AgLa3Ni8 [R3m, #160] by ML-DFT-r2SCAN → mean interband ε2 from 800 to 2500 nm 45.0
GaIr2Mg3Rh6 [P-4, #81] by ML-DFT-r2SCAN → mean interband ε2 from 800 to 2500 nm 59.4